Estimates, from a fitted model

For each compound: ML-estimated bulk modulus B [GPa]; ML-estimated atomic volume Ω [Å³]
C2 Mg1 O6 Sr1, 83, 11.31
Cr2 Rh1, 209, 12.84
TmMn2, 88, 17.17
Co3 Cu1, 169, 11.24
Yb6S, 27.8, 33.7
O11 Te4, 80, 11.97
Sc3 Sn2, 76, 23.2
platinum hydride (PtH), 215, 8.83
MgZn3Co2P2O12, 119, 11.00
Mg0.18Fe0.82O, 156, 10.06
aluminum monosulfide (AlS), 31.9, 20.9
Fe1 O2 S1, 64, 13.56
C4 Ga1 Si1 Ti6, 170, 12.21
La1 Lu6 Te2, 55, 28.3
LiMnF3, 74, 11.24
C1 Se3, 14.5, 23.8
Co1 La1 S3, 77, 19.31
iron dinitride (FeN2), 233, 8.07
Ag1 Mg1 Se2 (C2/m), 53, 21.7
Si3Mg2O8, 174, 9.54
Mo3 O1, 273, 13.30
H2 I2 Mn1 O6 (P21), 33.8, 13.34
Zr0.94Hf0.06F4 (C2/c), 77, 12.32
Cd3 O14 V2 Y4, 129, 13.41
Bi3 Cr3 Rb2, 26.0, 29.7
Ca3Bi2 (C2/c), 38.1, 32.8
Fe4 Gd1 Nb3 Si18, 168, 14.00
Si0.2Ni0.8, 206, 10.75
Ga1 H6 Rb3, 13.2, 19.24
KIn(SiS3)2, 25.5, 23.9
Ni0.1Co0.9Cr2O4, 203, 10.33